Calculated results with some random noise added

W on Hf's site in monoclinic HfO2 was studied in approximate HSE06, where its position of the +2/+1 level above the VBM equals 2.7 eV.
Within approximate HSE06, a complex of the Ga_Si substitutional defect and the F_i defect at nearest-neighbour separation in 4H-SiC (remark: at or just beyond a band edge in HSE06) is found to have a transition level above valence band (+1/0) of -0.1 eV.